These calculated values have been blurred a little, so none is exact.

For a nearest-neighbor Se(Si)–In(Si) pair in Si, the approximate HSE06 hybrid DFT pairing energy (EF at the CBM, energy cost of separating the pair) is about 1.31 eV.
System: the hexagonal Ni3N(0001)/trigonal Ag2BaS2(0001) interface (remark: this method failed a lab check: work of separation); functional: approximate r2SCAN+rVV10; work of separation: about 1.65 J/m².
For the energy at the Ga site in bulk In0.5Ga0.5As relative to the main interface site for Sn substituting for Al, Ga or In at the In0.5Al0.5As/In0.5Ga0.5As(001) interface (1.44 x 10^14 cm^-2), the approximate r2SCAN meta-GGA value is 0.0 eV.
If approximate HSE06 hybrid DFT is used for a nearest-neighbor V(Zn)–Al(Ga) pair in InGaZnO4 (P2/m, alloy in an ordered configuration) (remark: Al_Ga–v_Zn can rearrange into a lower defect), the resulting metastable (1−/2−) double acceptor level above the valence band is 0.95 eV.
Approximate HSE06 hybrid DFT puts the (0/1−) acceptor level above the valence band for Bi on Si's site next to a vacancy of Si in diamond cubic Si (Fd-3m) at about 1.0 eV.
Q: What is the approximate HSE06 hybrid DFT pairing energy (neutral defects, energy cost of separating the pair) for a nearest-neighbor F(i)–Pt(Si) pair in Si? A: 1.33 eV.
Based on approximate HSE06 hybrid DFT, the pairing energy (neutral defects, energy cost of separating the pair) for a nearest-neighbor V(In)–Al(Zn) pair in InGaZnO4 (P2/m, alloy in an ordered configuration) (remark: Al_Zn–v_In(0) can rearrange into a lower defect; Al_Zn–v_In can rearrange into a lower defect; the host may rearrange around v_In(0)) is estimated at about 1.90 eV.
For a system consisting of a nearest-neighbor Zr(Hf)–Y(Hf) pair in HfO2 (Pca21), the approximate HSE06 hybrid DFT (1+/0) donor level below the conduction band is about 5.5 eV.
Estimated p-type Schottky barrier for NbIr on AlGaSb2(110) (remark: this method failed its lab check) (approximate r2SCAN with HSE06 band edges): about 0.8 eV.
The approximate HSE06 hybrid DFT number for the pairing energy (EF at the VBM, energy cost of separating the pair) of a nearest-neighbor As(C)–Al(C) pair in diamond (C) is 0.4 eV.
